Estimates for ideal, clean interfaces

- Pm-3m CsPbBr3(100) on P3121 BaZnO2(01-12): ML-predicted r²SCAN+rVV10 work of separation 1.01 J m⁻²
- film of Sc₃InN(110) on NdSb(100): ML-predicted r²SCAN+rVV10 work of separation 1.34 J m⁻²
- Im-3m Na(110) on Pm-3n Mo3Si(111): ML-predicted r²SCAN+rVV10 work of separation 1.45 J m⁻²
- film of K₃AuO(110) on RbGeI₃(110): ML-predicted r²SCAN+rVV10 work of separation 0.22 J m⁻²
- film of TiAlN₂(001) [rock salt (100)] on NiSi(111): ML-predicted r²SCAN+rVV10 work of separation 3.03 J m⁻²
- film of HgIn(011̄2) on Pt(100): ML-predicted r²SCAN+rVV10 work of separation 3.46 J m⁻²
- film of PdCu₃(100) on NiO(100): ML-predicted r²SCAN+rVV10 (remark: this method failed a lab check: work of separation) work of separation 1.35 J m⁻²
- Pm-3m Sr3BiN(110) on Fm-3m Xe(110): ML-predicted r²SCAN+rVV10 work of separation 0.19 J m⁻²
- I-42d ZnGeAs2(100) on I4mm Pb2ZrTiO6(110) [perovskite (100)]: ML-predicted r²SCAN+rVV10 work of separation 1.23 J m⁻²
- Pm-3n Nb3Au(110) on Pm-3m ThRh3(110): ML-predicted r²SCAN+rVV10 work of separation 5.56 J m⁻²
- film of NbC(100) on ScSe(100): ML-predicted r²SCAN+rVV10 work of separation 1.12 J m⁻²
- Cmcm Nb2B3(111) on Pm-3m TiRe(100): ML-predicted r²SCAN+rVV10 work of separation 5.04 J m⁻²
- film of Ti₂GaC(0001) on SmSI(0001): ML-predicted r²SCAN+rVV10 (remark: this method failed a lab check: work of separation) work of separation 1.15 J m⁻²
- film of Cu₃NbS₄(110) on La₂Zr₂O₇(110): ML-predicted r²SCAN+rVV10 work of separation 0.66 J m⁻²
- P-3m1 Ni2In3(10-10) on Fm-3m Fe3Al(110): ML-predicted r²SCAN+rVV10 work of separation 3.01 J m⁻²
- film of LaSe(100) on ZnAs(010): ML-predicted r²SCAN+rVV10 (remark: this method failed a lab check: work of separation) work of separation 1.26 J m⁻²
- Fd-3m YPt2(110) on P4/mmm CoPt(101): ML-predicted r²SCAN+rVV10 work of separation 3.2 J m⁻²
- film of Cr₂AlC(0001) on Ni₂Si(001): ML-predicted r²SCAN+rVV10 work of separation 4.9 J m⁻²
- Fe(110) on CeO2(111) (fluorite structure): ML-predicted r²SCAN+rVV10 (remark: this method failed a lab check: a work of adhesion's change between two substrates) work of separation 2.25 J m⁻²
- film of Ti₂O₃(0001) on CeO₂(111): ML-predicted r²SCAN+rVV10 (remark: this method failed a lab check: work of separation) work of separation 2.46 J m⁻²
- Na(110) on Ga2O3(010) (β-gallia structure): ML-predicted r²SCAN+rVV10 (remark: this method failed a lab check: a work of adhesion's change between two substrates) work of separation 1.93 J m⁻²
- film of Li(110) on MgB₇(011): ML-predicted r²SCAN+rVV10 (remark: this method failed a lab check: work of separation) work of separation 2.58 J m⁻²
- Fm-3m Cs2PtCl6(100) on C2/c BiVO4(010): ML-predicted r²SCAN+rVV10 work of separation 0.22 J m⁻²
- film of HgCdTe₂(100) [zincblende (110)] on Si(100): ML-predicted r²SCAN+rVV10 work of separation 1.41 J m⁻²